Properties predicted by machine learning (not simulated directly):

## amorphous Ni93Pb7 oxide
ML-r2SCAN meta-GGA results
remark: a learned potential made the glass
static dielectric constant: 13.6

## amorphous Ta64Ti20Si9W7 oxide
ML-r2SCAN meta-GGA results
remark: a learned potential made the glass
static dielectric constant: 17.5

## amorphous Ge₀.₂₄Se₀.₁₉S₀.₅₇
ML-r2SCAN meta-GGA results
remark: a learned potential made the glass
static dielectric constant: 5.85

## amorphous YZrOxNy (Y:Zr = 63:37, O:N = 65:35)
ML-r2SCAN meta-GGA results
remark: a learned potential made the glass
static dielectric constant: 22.6

## amorphous Te67B33 oxynitride with 50% N
ML-r2SCAN meta-GGA results
remark: a learned potential made the glass
static dielectric constant: 17.4

## amorphous Ga₀.₉₂Sn₀.₀₈O₁.₅₄
ML-r2SCAN meta-GGA results
remark: a learned potential made the glass
static dielectric constant: 11.6

## amorphous Al66Si18B16 oxide
ML-r2SCAN meta-GGA results
remark: a learned potential made the glass
static dielectric constant: 6.74

## amorphous AlLaOxNy (Al:La = 60:40, O:N = 51:49)
ML-r2SCAN meta-GGA results
remark: a learned potential made the glass
static dielectric constant: 18.2

## amorphous Se42La25Al25Te8 oxide
ML-r2SCAN meta-GGA results
remark: a learned potential made the glass
static dielectric constant: 12.1

## a-(Ta2O5)0.704(TiO2)0.139(WO3)0.122(Nb2O5)0.035
ML-r2SCAN meta-GGA results
remark: a learned potential made the glass
static dielectric constant: 19.5

## amorphous Zn₀.₄₉Si₀.₄₁Al₀.₁O₁.₄₆
ML-r2SCAN meta-GGA results
remark: a learned potential made the glass
static dielectric constant: 7.9

## amorphous Al₀.₅Si₀.₅O₁.₇₅
ML-r2SCAN meta-GGA results
remark: a learned potential made the glass
static dielectric constant: 5.66

## amorphous Si49B22Al17Zr12 oxide
ML-r2SCAN meta-GGA results
remark: a learned potential made the glass
static dielectric constant: 5.33

## amorphous Zr30Fe29Y21Ta20 oxide
ML-r2SCAN meta-GGA results
remark: a learned potential made the glass
static dielectric constant: 20.2

## amorphous Te₀.₆₂Nb₀.₁₉W₀.₁₉O₂.₂₈₅
ML-r2SCAN meta-GGA results
remark: a learned potential made the glass
static dielectric constant: 24.9

## amorphous SiBAlOxNy (Si:B:Al = 35:34:31, O:N = 72:28)
ML-r2SCAN meta-GGA results
remark: a learned potential made the glass
static dielectric constant: 5.92